Estimated by a model fitted to DFT

cubic ZrIr3 (100)/hexagonal Nb3Se4 (10-10) / estimated r2SCAN+rVV10 / work of interfacial separation 2.45 J/m^2
Pm-3n Mo3Ge(100) on Pnma GeS(100) / estimated r2SCAN+rVV10 (remark: this method failed a lab check: work of separation) / work of interfacial separation 2.25 J/m^2
cubic Au (111)/hexagonal CaIn2P2 (0001) / estimated r2SCAN+rVV10 (remark: this method failed a lab check: work of separation) / work of interfacial separation 2.27 J/m^2
monoclinic GdTaO4 (001)/cubic ThO2 (110) / estimated r2SCAN+rVV10 / work of interfacial separation 1.26 J/m^2
cubic Pt (100)/cubic Cu (111) / estimated r2SCAN+rVV10 / work of interfacial separation 4.13 J/m^2
hexagonal Ti2AlN (0001)/tetragonal Ba4As2O (101) / estimated r2SCAN+rVV10 (remark: this method failed a lab check: work of separation) / work of interfacial separation 1.66 J/m^2
hexagonal Zn (0001)/hexagonal ZrB2 (0001) / estimated r2SCAN+rVV10 / work of interfacial separation 3.19 J/m^2
orthorhombic InI (111)/cubic CaF2 (111) / estimated r2SCAN+rVV10 / work of interfacial separation 0.26 J/m^2
Mo(110) on Pd2Si(0001) (Fe2P structure) / estimated r2SCAN+rVV10 (remark: this method has passed no lab check, and failed one on pairs that react) / work of separation (WoS) 3.87 J/m^2
P63/mmc Re(0001) on F-43m AlAs(111)B / estimated r2SCAN+rVV10 (remark: this method failed a lab check: work of separation) / work of interfacial separation 2.85 J/m^2
cubic YPt3 (100)/trigonal SrZn2P2 (10-11) / estimated r2SCAN+rVV10 (remark: this method failed a lab check: work of separation) / work of interfacial separation 1.99 J/m^2
cubic InP (111)A/rhombohedral RbSmSe2 (0001) / estimated r2SCAN+rVV10 / work of interfacial separation 0.32 J/m^2
P-421c Pd4S(100) on R3m BaTiO3(11-20) / estimated r2SCAN+rVV10 (remark: this method failed a lab check: work of separation) / work of interfacial separation 1.21 J/m^2
Im-3m Nb(100) on Fm-3m Ni(100) / estimated r2SCAN+rVV10 / work of interfacial separation 4.39 J/m^2
P63/mmc Ti2GaN(0001) on C2/c CaAl4O7(100) / estimated r2SCAN+rVV10 (remark: this method failed a lab check: work of separation) / work of interfacial separation 2.16 J/m^2
Be (0001) on CoSi (001) / estimated r2SCAN+rVV10 (remark: this method has passed no lab check, and failed one on pairs that react) / work of separation (WoS) 3.07 J/m^2
cubic HoTe (100)/hexagonal Ti2GaC (0001) / estimated r2SCAN+rVV10 / work of interfacial separation 2.35 J/m^2
monoclinic TiO (20-1)/cubic AlSb (100) / estimated r2SCAN+rVV10 (remark: this method failed a lab check: work of separation) / work of interfacial separation 1.7 J/m^2
orthorhombic PdSe2 (001)/orthorhombic KAuO2 (010) / estimated r2SCAN+rVV10 / work of interfacial separation 0.34 J/m^2
tetragonal Gd2BiO2 (101)/orthorhombic NiB (111) / estimated r2SCAN+rVV10 / work of interfacial separation 1.56 J/m^2
Cu(111) on Bi2O3(010) (bismite structure) / estimated r2SCAN+rVV10 (remark: this method failed a lab check: a work of adhesion's change between two substrates) / work of separation (WoS) 0.74 J/m^2
rhombohedral GaF3 (01-12)/cubic KI (100) / estimated r2SCAN+rVV10 / work of interfacial separation 0.42 J/m^2
orthorhombic Pt2Ge3 (100)/tetragonal AgInSe2 (101) / estimated r2SCAN+rVV10 (remark: this method failed a lab check: work of separation) / work of interfacial separation 1.41 J/m^2
hexagonal MoC (11-20)/rhombohedral SrZrN2 (10-14) / estimated r2SCAN+rVV10 (remark: this method failed a lab check: work of separation) / work of interfacial separation 1.62 J/m^2